Crystal & Symmetry & Functional & Modulus of elasticity in shear [GPa] \\
\hline
TaMo2N3 & P-6m2 & ML-r2SCAN meta-GGA & 214 \\
HgMoO4 & C2/c & ML-r²SCAN+U & 27.4 \\
tetragonal YV$_{21}$Ge$_6$Au$_2$ & P4/mmm, tetragonal & ML-r2SCAN meta-GGA & 72 \\
Cr3GaC2 & P63/mmc & ML-r2SCAN meta-GGA & 101 \\